These calculated values have been blurred a little, so none is exact.

The short answer is that the approximate HSE ε(+1/0) − E_v for a calcium–fluorine divacancy (V_{Ca}–V_{F}) in alpha-calcium fluoride (remark: the host may rearrange around v_Ca–v_F(+1)) is about 1.15 eV.
Density functional theory with approximate r²SCAN puts the binding energy (energy cost of separating the pair) for (N_{O}–S_{O})⁺³ formed from N_{O}⁺¹ + S_{O}⁺² for a N–S defect pair (N_{O}–S_{O}) in alpha-quartz silica (P3221) (remark: the host may rearrange around N_O–S_O(+3); N_O–S_O(+3) may not be converged; S_O(+2) may not be converged; the host may rearrange around S_O(+2)) at 1.7 eV.
In this work, the energy change on moving the impurity from bulk silicon to the interface for aluminum occupying Ge or Si lattice sites at the interface of Si0.5Ge0.5 on (001)-oriented silicon (2D concentration of 1.69×10¹⁴ atoms per cm²) (remark: the alloy is an ordered stand-in) at the approximate HSE level is about -0.37 eV.
Within approximate r2SCAN (VASP, relaxed), the energy of segregation from the bulk for the Sb-doped Si0.5Ge0.5/a-Ti0.50(Si,Ge)0.50 junction (wide sample 3, dopant on Si site 1 in plane 1, next to 1 Ti + 2 Ge + 2 Si) comes to about -0.4 eV.
System: PbTa on amorphous Al2O3 (remark: a learned potential made the glass); functional: approximate r²SCAN; unrelaxed work of separation: about 0.4 J/m2.
Approximate r²SCAN | Cd substituting for Ga or In at the In0.25Ga0.75As/GaAs(001) interface (2D concentration of 0.78×10¹⁴ atoms per cm²) | E(solute at interface) − E(solute in bulk GaAs) | about -0.21 eV
Applied to a vertical BN/WSTe heterostructure of monolayers (remark: this method failed a lab check: barrier for holes), approximate r2SCAN+rVV10 with HSE06 band edges gives the valence band step from the top layer to the bottom layer as about 2.02 eV.
In the approximate r²SCAN description of N migration by the vacancy mechanism in SiC (P63mc, 4H, on Si's site, paired with a vacancy of Si, charge +1) (remark: In r2SCAN a form with the empty site further from the guest, or the host further rearranged, lies up to 0.9 eV below the lowest compact form; In r2SCAN the search met a form with two or more host atoms on other elements' sites, 7.3 eV under the path's top; The program warned of excitonic_instability at the lowest form or on the highest hop, so an electronic state may not be the lowest; At the highest saddle the closed shell isn't the lowest electronic state), the maximum saddle-point energy of jumps in which the solute moves is about 6.54 eV.
Next is a Cd–Mn defect pair (Cd_{Ga}–Mn_{Ga}) in GaN (gallium nitride), where approximate r²SCAN puts the binding energy (energy cost of separating the pair) for (Cd_{Ga}–Mn_{Ga})⁻² formed from Cd_{Ga}⁻¹ + Mn_{Ga}⁻¹ at -0.70 eV.
